Surrogate-model predictions

Formula & System & Functional & Migration barrier [eV] \\
\hline
4H-silicon carbide & silicon-vacancy-assisted migration of silicon-site tantalum, charge state -2 & estimated r2SCAN & 3.48 \\